Estimates for ideal, clean interfaces

{"formula": "Pb(100) on top of Y3Ge5(011)", "xc": "ML-estimated r2SCAN+rVV10", "ideal work of separation [J m-2]": 1.09}